Estimates for ideal, clean interfaces

Task: estimate the ML-r²SCAN+rVV10 result for Pnma TiB(101) on Fm-3m TaC(100).
Answer: work of separation 3.44 J/m2

Q: What does ML-r²SCAN+rVV10 give for Ta(110) on top of RhSi(001) (FeSi structure) (remark: this method has passed no lab check, and failed one on pairs that react)?
A: The work of separation is 4.2 J/m2.

Q: What does ML-r²SCAN+rVV10 give for a film of tetragonal TiH$_{2}$(101) on cubic ScAs(100)?
A: The work of separation is 1.49 J/m2.

Q: What does ML-r²SCAN+rVV10 give for I-4 Zr3Te(100) on Fdd2 Sr3P4(110) (remark: this method failed a lab check: work of separation)?
A: The work of separation is 1.99 J/m2.